C22H23ClN2O3 in P1
functional: ML-r²SCAN+rVV10
shear modulus: 4.90 GPa

HfOs2Sc2 in R-3m
functional: ML-DFT (LDA)
shear modulus: 69 GPa

CaBeSiO4 in P21/m
functional: ML-r²SCAN+rVV10
shear modulus: 57 GPa

Sc7WN9 in P312
functional: ML-DFT-r2SCAN
shear modulus: 147 GPa